Neither calculated nor measured, every value below is a machine-learned model's estimate of what the named method would find. Some random noise has been added.

Note on a substitutional N atom at the boundary between Ge(001) and a film of Ag (remark: an idealized interface): interfacial dopant segregation energy with surrogate r2SCAN is -1.3 eV.
Next is a single Cu interstitial where amorphous In0.8Nb0.2O1.7 meets Si(001) (remark: an idealized interface; a learned potential made the glass), where surrogate r2SCAN puts the segregation energy (dopant energy at the best interface site minus that inside the semiconductor) at about 0.0 eV.
With exchange and correlation described by surrogate r2SCAN, the segregation energy (final minus initial energy as the dopant leaves the semiconductor interior for the best interface site) for an interstitial Nb atom where Cr meets SiGe(110) (remark: an idealized interface) is about -2.1 eV.
In the case of Sn substituting for Ge at the interface between W and Ge(110) (remark: an idealized interface), the segregation energy (negative when the best interface site is more stable than a site inside the semiconductor) from surrogate r2SCAN is -0.3 eV.
With the surrogate r2SCAN functional, the segregation energy (minimum dopant energy over interface sites minus its energy within the semiconductor) for an interstitial Nb atom at an interface site in the Pt2Ge (Fe2P type)/Ge(001) stack (remark: an idealized interface) works out to -2.19 eV.
Within the surrogate r2SCAN approximation, the bulk-to-interface transfer energy (dopant energy at the best interface site minus that in the semiconductor) for one Co atom in an interstitial position at the Si(110) face beneath a layer of YZn3 (remark: an idealized interface) takes the value -1.7 eV.
Density functional theory with surrogate r2SCAN puts the bulk-to-interface transfer energy (dopant energy at the best interface site minus that in the semiconductor) for one Na atom in an interstitial position sitting between the CuAl (relaxed from COD 9017528) film and the Si(111) surface (remark: an idealized interface) at -1.3 eV.
Density functional theory with surrogate r2SCAN puts the solute segregation energy (energy with the dopant at its preferred interface site less that with it in the semiconductor) for Mn at an interstitial site at the boundary between SiGe(110) and a film of PtSi (remark: an idealized interface) at -1.42 eV.
The interfacial dopant segregation energy that surrogate r2SCAN assigns to Be on the Ge sublattice where Er3Si5 meets Ge(001) (remark: an idealized interface) is -1.6 eV.
Note on one H atom in an interstitial position where ScSn2 meets Si(110) (remark: an idealized interface): dopant segregation energy (best interface site relative to the semiconductor interior, negative if the interface is preferred) with surrogate r2SCAN is about -1.0 eV.
The short answer is that the surrogate r2SCAN segregation energy (minimum dopant energy over interface sites minus its energy within the semiconductor) for vanadium at an interstitial site at an interface site in the Ni2Si/Ge(001) stack (remark: an idealized interface) is about -2.6 eV.
Using surrogate r2SCAN, we find that the dopant segregation energy (best interface site relative to the semiconductor interior, negative if the interface is preferred) for the CaSi/Si(110) heterointerface hosting S on a host lattice site (remark: an idealized interface) is -2.3 eV.
What does surrogate r2SCAN give for the solute segregation energy (energy with the dopant at its preferred interface site less that with it in the semiconductor) of an interface between Sb and SiGe(001) containing a single Co interstitial (remark: an idealized interface)? -1.42 eV.
Modelling interstitial H sitting between the amorphous La0.6Sc0.4O1.5 film and the SiGe(001) surface (remark: an idealized interface; a learned potential made the glass) with surrogate r2SCAN, one finds that the dopant segregation energy (best interface site relative to the semiconductor interior, negative if the interface is preferred) is -0.4 eV.
Estimated best-site segregation energy (interface minus semiconductor interior) for Mn at an interstitial site at the interface of Sr on Si(111) (remark: an idealized interface) (surrogate r2SCAN): -0.69 eV.
Question: For the Sb-on-Si substitution where TaRh3 meets Si(110) (remark: an idealized interface), what is the segregation energy (negative when the best interface site is more stable than a site inside the semiconductor) in surrogate r2SCAN? Answer: -0.7 eV.
